Machine-learning estimates, not calculations

With surrogate r2SCAN, we obtain for Zn_i in charge state 0 in ZrSiO4 (zircon-type) a migration barrier of 0.33 eV.
Calculations on substitutional Ti on the Zr sublattice next to Ti in place of one Zr atom in monoclinic ZrO2 with ML-predicted HSE06 yield a pair binding energy (Ti_Zr(0) + Ti_Zr(+1) → Ti_Zr–Ti_Zr(+1)) of 0.17 eV.
With ML-estimated HSE06, we obtain for the 1NN complex of substitutional Cl on the O site with a single H interstitial in cubic Sc2O3 (Ia-3) a binding energy evaluated at mid-gap of 0.05 eV.
With ML-predicted HSE06, we obtain for an extra, interstitial H atom beside a P atom occupying a Hf site in HfZrO4 (Pc) (an ordered alloy) a binding energy (positive if they attract) (P_Hf(+1) + H_i(-1) → P_Hf–H_i(0)) of 1.78 eV.
Calculations on P on interstitial sites with charge +1 in β-Ga2O3 with estimated r2SCAN yield a migration enthalpy of 0.81 eV.
Calculations on the Y-on-Hf substitution with an empty Hf lattice site as its nearest neighbour in HfO2 (Pca21) with surrogate HSE06 yield a charge-conserving binding energy for Y_Hf(-1) + v_Hf(-4) → Y_Hf–v_Hf(-5) of -0.44 eV.
With ML-predicted HSE06, we obtain for the As_Al-C_O complex in alpha-Al2O3 (R-3c) a stabilization energy of the pair in As_Al(0) + C_O(-2) → As_Al–C_O(-2) of 2.06 eV.
Calculations on Mn on Ga's site next to interstitial C in wurtzite GaN (P63mc) with estimated HSE06 (remark: shallow levels aren't counted) yield a transition level below conduction band (0/-1) of 0.65 eV.
With surrogate HSE06, we obtain for a Mg atom occupying a Mo site paired with interstitial Na in 2H-MoS2 (P63/mmc) a complex binding energy with E_F at the conduction band's bottom of 1.34 eV.
Calculations on zirconium substituting for magnesium beside titanium at a magnesium site in rock-salt MgO with ML-estimated HSE06 (remark: shallow levels aren't counted) yield a thermodynamic charge transition level (+2/+1) from the valence band of 4.6 eV.
Calculations on Cu in place of one Si atom next to Ge replacing a Si atom in Si-I with surrogate HSE06 (remark: shallow levels aren't counted) yield a ε(+1/0) above the valence band maximum of 0.06 eV.
With ML-r2SCAN, we obtain for vacancy-mediated Mn_Ga (V_Ga partner) in charge state +1 in GaAs (zinc-blende) a migration barrier of 2.28 eV.
Calculations on a nearest-neighbor pair of a C atom at an interstitial site and P at a Si site in α-quartz SiO2 with ML-predicted HSE06 yield an energy gain upon P_Si(+1) + C_i(0) → P_Si–C_i(+1) of 0.7 eV.
Calculations on Ba in place of one B atom paired with interstitial Cl in BN (F-43m) with ML-predicted HSE06 (remark: shallow levels aren't counted) yield a position of the -1/-2 level above the VBM of 4.94 eV.
With estimated HSE06, we obtain for the B_C-Co_i complex in 4H-SiC a binding energy evaluated at mid-gap of 1.09 eV.
Calculations on a complex of Ga occupying one La site and one Ga atom in place of a host O atom at nearest-neighbour separation in hexagonal La2O3 with estimated HSE06 (remark: shallow levels aren't counted) yield a thermodynamic -3/-4 level above the valence band of 4.95 eV.
Calculations on the 0 state of the C_Te-V_Te pair in CdTe (F-43m) (zinc-blende) with ML-estimated r2SCAN yield a migration energy of 1.75 eV.
With surrogate HSE06, we obtain for W on Al's site next to a vacancy of Al in wurtzite AlN (P63mc) (remark: shallow levels aren't counted) a E(+3/+2) − E_VBM of 0.16 eV.
With ML-estimated HSE06, we obtain for the 1NN complex of the Mn_Ge substitutional defect with Sb substituting for Ge in argutite (GeO2) a Fermi-level-dependent binding energy at the conduction band's bottom of 0.58 eV.
With ML-predicted r2SCAN, we obtain for N-site Ca with an adjacent N vacancy in ZrN (Fm-3m) (rock-salt) an activation energy for migration of 3.54 eV.
With estimated HSE06, we obtain for W on the Ga sublattice as a nearest neighbour of Ca substituting for Zn in crystalline InGaZnO4, with Ga and Zn ordered in rows (remark: shallow levels aren't counted) a position of the +3/+2 level above the VBM of 2.03 eV.
Calculations on the nearest-neighbour pair of Hf occupying one Zn site and one C atom in place of a host Te atom in zinc-blende ZnTe with ML-estimated HSE06 yield a complex binding energy for total charge -2 of 0.53 eV.
With surrogate HSE06, we obtain for Sn on Ge's site next to interstitial Li in SiGe, ordered as zinc blende (the real alloy is random) a pair binding energy at total charge +1 of 0.09 eV.
With estimated HSE06, we obtain for K on In's site next to La on In's site in CuAu-I ordered InGaAs2 (P-4m2) (an ordered alloy) a neutral-state association energy of 0.07 eV.